Machine-learning estimates, not calculations

crystal & theory & remark & work of separation [J/m²] \\
\hline
Tc(0001) (P6_3/mmc)/Hf3Al3C5(0001) (P6_3/mmc) interface & ML-r²SCAN+rVV10 & - & 3.69 \\
TaIr3(100) (Pm-3m)/Ag(100) (Fm-3m) interface & ML-r²SCAN+rVV10 & - & 3.5 \\
P4/nmm SmSF(001) on R-3m RbSmS2(10-14) & ML-r²SCAN+rVV10 & - & 0.48 \\
Sr(001) on top of Li-terminated LiAlO2(101) & ML-r²SCAN+rVV10 & this method failed a lab check: a work of adhesion's change between two substrates & 0.71 \\
AlPO4(0001) (P3_121)/CaCO3(0001) (R-3c) interface & ML-r²SCAN+rVV10 & - & 1.6 \\
Hf2Ge(211) (I4/mcm)/RbLuSe2(0001) (R-3m) interface & ML-r²SCAN+rVV10 & this method failed a lab check: work of separation & 0.34 \\
Pm(0001) (P6_3/mmc)/As2Te3(100) (C2/m) interface & ML-r²SCAN+rVV10 & this method failed a lab check: work of separation & 2.41 \\
Be(10-11) (P6_3/mmc)/HoTe(100) (Fm-3m) interface & ML-r²SCAN+rVV10 & - & 1.57 \\
CuAu(101) (P4/mmm)/Zr2Ni(101) (I4/mcm) interface & ML-r²SCAN+rVV10 & - & 3.62 \\
Nb(110) on top of Ca-terminated CaTiO3(010) & ML-r²SCAN+rVV10 & this method failed a lab check: a work of adhesion's change between two substrates & 1.41 \\
Ni3C(11-23) (R-3c)/Co(10-10) (P6_3/mmc) interface & ML-r²SCAN+rVV10 & - & 4.2 \\
TaP(001) (I4_1md)/Ti2GaC(0001) (P6_3/mmc) interface & ML-r²SCAN+rVV10 & - & 4.72 \\
Hf2Te(001) (C2/m)/YH2(111) (Fm-3m) interface & ML-r²SCAN+rVV10 & - & 1.17 \\
TiB(001) (Pnma)/RuP2(101) (Pnnm) interface & ML-r²SCAN+rVV10 & this method failed a lab check: work of separation & 4.47 \\
TaC(100) (Fm-3m)/HfSe2(0001) (P-3m1) interface & ML-r²SCAN+rVV10 & this method failed a lab check: work of separation & 0.87 \\
Ta(110) on top of YTaO4(−111) & ML-r²SCAN+rVV10 & this method failed a lab check: a work of adhesion's change between two substrates & 1.97 \\